Machine-learning estimates, not calculations

[ML-predicted HSE06] rutile TiO2, La substituting for Ti next to Zn substituting for Ti: binding energy (positive if they attract) (La_Ti(0) + Zn_Ti(0) → La_Ti–Zn_Ti(0)) = 0.71 eV
[ML-estimated HSE06] α-Al2O3 in R-3c, interstitial Be next to interstitial Cl: binding energy (positive if they attract) (Be_i(+2) + Cl_i(0) → Be_i–Cl_i(+2)) = 0.55 eV
[estimated HSE06] monoclinic Ga2O3, Ca substituting for Ga next to a F interstitial defect: binding energy (positive if they attract) (Ca_Ga(-1) + F_i(-1) → Ca_Ga–F_i(-2)) = 0.27 eV
[surrogate r2SCAN] HfO2 in Pca21, diffusion of interstitial W, polar orthorhombic, charge state +4: migration barrier = 2.84 eV
[estimated HSE06] HfZrO4 in Pc, I substituting for O next to I substituting for O, chemically ordered alloy: binding energy (positive if they attract) (I_O(-1) + I_O(-1) → I_O–I_O(-2)) = 0.62 eV
[ML-predicted r2SCAN] Si in Fd-3m, diffusion of Si-site Sc via Si vacancies, diamond-cubic, charge state 0: migration barrier = 2.27 eV
[surrogate HSE06] 2H-MoS2 in P63/mmc, F substituting for S next to Sc substituting for Mo: binding energy (positive if they attract) (Fermi level at mid-gap) = 1.54 eV
[ML-estimated HSE06] zinc-blende GaAs in F-43m, Ca substituting for Ga next to Si substituting for As: binding energy (positive if they attract) (between neutral defects) = 0.14 eV
[ML-HSE06] 4H-SiC, B substituting for C next to a Cu interstitial defect (remark: shallow levels aren't counted): transition level above valence band (+1/0) = 0.26 eV
[estimated r2SCAN] Cu in Fm-3m, diffusion of Cu-site Te via Cu vacancies, fcc: migration barrier = 0.83 eV
[surrogate HSE06] InGaZnO4 in P2/m, Y substituting for In next to Zn on the Ga site, chemically ordered alloy: binding energy (positive if they attract) (Y_In(0) + Zn_Ga(+1) → Y_In–Zn_Ga(+1)) = 0.12 eV
[ML-HSE06] cubic diamond (C), substitutional K next to substitutional S: binding energy (positive if they attract) (between neutral defects) = 7.31 eV